Estimates, from a fitted model

# ML-estimated atomic volume [Å³ per atom]; ML-estimated Debye characteristic temperature [kelvins]
ScNa3N2, 14.9 480
CuCrGe, 13.6 340
SmH5S2O8, 10.9 330
CrFeI6, 35 130
Ni2SbClO4, 13.3 380
BiH8K3O7, 12.0 290
Zr4La6Ba9S26, 27 260
PdTl2Ti3Ba5O15, 14.3 370